Ta(110)/La2SiO5(−101) (X1 oxyorthosilicate type) interface by ML-r2SCAN+rVV10 with HSE06 band edges → barrier height ΦBn 2.02 eV
Cr(110) on CaCO3(10−14) (calcite structure) by ML-r2SCAN+rVV10 with HSE06 band edges → barrier height ΦBn 2.88 eV
Tl(0001)/LaOBr(001) (matlockite type) interface by ML-r2SCAN+rVV10 with HSE06 band edges → barrier height ΦBn 1.00 eV
Cr(110) on BeAl2O4(101) (olivine structure) by ML-r2SCAN+rVV10 with HSE06 band edges → barrier height ΦBn 4.01 eV
TiAl(101) on GeO2(0001) (quartz structure) by ML-r2SCAN+rVV10 with HSE06 band edges → barrier height ΦBn 0.61 eV
Pb(111)/ZnO(10−10) (wurtzite type) interface by ML-r2SCAN+rVV10 with HSE06 band edges → barrier height ΦBn -0.05 eV
Cu3Au(111)/Sr-terminated SrHfO3(101) (orthorhombic perovskite type) interface by ML-r2SCAN+rVV10 with HSE06 band edges → barrier height ΦBn 2.76 eV
Bi(0001)/BaO-terminated BaZrO3(001) (cubic perovskite type) interface by ML-r2SCAN+rVV10 with HSE06 band edges → barrier height ΦBn 2.84 eV
Cr(110)/Cu2O(111) (cuprite type) interface by ML-r2SCAN+rVV10 with HSE06 band edges → barrier height ΦBn 0.83 eV
In(101) on BiOCl(001) (matlockite structure) by ML-r2SCAN+rVV10 with HSE06 band edges → barrier height ΦBn -0.19 eV
In(101) on Al2SiO5(101) (andalusite structure) by ML-r2SCAN+rVV10 with HSE06 band edges → barrier height ΦBn 2.44 eV
In(101)/KBr(001) (rock salt type) interface by ML-r2SCAN+rVV10 with HSE06 band edges → barrier height ΦBn 2.29 eV